Estimates, from a fitted model

Table. ML-estimated formation enthalpy [eV/atom].
YbGe3: -0.45
BNi2Ti: -0.54
Co2P0.18S0.82B: -0.42
SrZn3S4: -1.3
ReCo3 (space group P63/mmc): -0.02
Ga3Pt: -0.47
Sr2Ca2Fe12O22: -2.1
Ce4CoSi9: -0.72
LaMo2: 0.10
Pt5Bi2: -0.17
TmP: -1.7
MnBe12: -0.08
InClO: -1.7
Cs4K4CdTe2Br18: -1.4
Sn0.94P0.06S: -0.47
SrTaN2: -1.5
TeBaH4NCl7: -1.0
RbNiAs: -0.41
Ca2CNCl5: -1.8
rubidium dibromoiodide: -1.1
cubic SnIn (space group Pm-3m): -0.03
Gd2Si2Ir3RuO15: -2.2
P0.243Zr0.567Se2: -1.0
Lu2GeO5: -3.2